These calculated values have been blurred a little, so none is exact

Q: What does approximate HSE06 give for substitutional N on the O sublattice paired with N replacing an O atom in α-Al2O3?
A: The binding energy (positive if they attract) (N_O(+1) + N_O(+1) → N_O–N_O(+2)) is 2.73 eV.

Q: What does approximate HSE06 give for the Ta_Zr substitutional defect as a nearest neighbour of Ge at a site normally held by Zr in monoclinic ZrO2 (P21/c)?
A: The neutral complex dissociation energy is 1.03 eV.

Q: What does approximate HSE06 give for a vacancy of Hf next to a vacancy of O in polar orthorhombic HfO2 (remark: v_Hf–v_O(-6) may not be converged; v_Hf(-4) may not be converged; v_Hf can rearrange into a lower defect)?
A: The Fermi-level-dependent binding energy at the conduction band's bottom is -0.26 eV.

Task: estimate the approximate HSE06 result for O on C's site next to a vacancy of C in 4H-SiC (P63mc).
Answer: binding energy for O_C(0) + v_C(-1) → O_C–v_C(-1) 2.5 eV

Q: What does approximate HSE06 give for a nearest-neighbor pair of a Te vacancy and N substituting for Te in zinc-blende ZnTe (remark: the host may rearrange around N_Te–v_Te(-1); N_Te–v_Te can rearrange into a lower defect; v_Te can rearrange into a lower defect)?
A: The binding energy (positive if they attract) (Fermi level at the conduction band's bottom) is -0.06 eV.

Q: What does approximate HSE06 give for C on Ga's site next to a vacancy of Ga in wurtzite GaN (P63mc)?
A: The binding energy at E_F = the valence band's top is 0.93 eV.

Task: estimate the approximate HSE06 result for Cl on O's site next to Cu on Zn's site in wurtzite ZnO (P63mc).
Answer: binding energy, neutral complex from neutral partners 0.94 eV

Q: What does approximate HSE06 give for Sn on C's site next to a vacancy of C in diamond?
A: The binding energy of the pair in charge state -1 is 9.36 eV.

Q: What does approximate HSE06 give for the Ga_Mg-V_Mg pair in rock-salt MgO?
A: The binding energy (positive if they attract) (between neutral defects) is 6.34 eV.

Task: estimate the approximate HSE06 result for Bi on Si's site next to Sb on Si's site in diamond cubic Si (Fd-3m).
Answer: complex binding energy for total charge 0 0.34 eV

Q: What does approximate HSE06 give for one N atom in place of a host O atom and N on the O sublattice side by side in hexagonal La2O3 (remark: N_O–N_O(+4) may not be converged; the host may rearrange around N_O(+2); a level of N_O–N_O may be missing)?
A: The binding energy associated with N_O(+2) + N_O(+2) → N_O–N_O(+4) is 3.85 eV.

Q: What does approximate HSE06 give for P on Si's site next to Ti on Si's site in β-Si3N4?
A: The binding energy, neutral complex from neutral partners is 2.35 eV.

Q: What does approximate HSE06 give for calcium on the aluminum site paired with gallium in place of one aluminum atom in wurtzite AlN?
A: The binding energy associated with Ca_Al(-1) + Ga_Al(0) → Ca_Al–Ga_Al(-1) is -0.22 eV.

Task: estimate the approximate HSE06 result for Hf at a site normally held by Si next to Sn on the Si sublattice in quartz (SiO2) (P3221).
Answer: complex binding energy with E_F at mid-gap -0.44 eV

Q: What does approximate HSE06 give for the N-on-O substitution in the first coordination shell of Zr at a site normally held by Sc in cubic Sc2O3 (Ia-3)?
A: The binding energy (positive if they attract) (between neutral defects) is 3.61 eV.

Q: What does approximate HSE06 give for the 1NN complex of the C_B substitutional defect with an empty B lattice site in h-BN (P63/mmc) (remark: v_B can rearrange into a lower defect)?
A: The reaction energy gain for C_B(0) + v_B(-2) → C_B–v_B(-2) is 2.45 eV.